Machine-learning estimates for real and hypothetical materials (not first-principles results)

ML-DFT (r2SCAN) run on ZnInMo5 (space group P4/mmm) finished: ΘD = 372 K
ML-DFT (r2SCAN) run on AlZn3Co3Mo6Rh (space group I4mm) finished: ΘD = 440 K
ML-DFT (r2SCAN) run on Ba2CaGa2Ge2 (space group Immm) finished: ΘD = 243 K
ML-r²SCAN+U run on MnPa2MoO8 (space group I-4m2) finished: ΘD = 434 K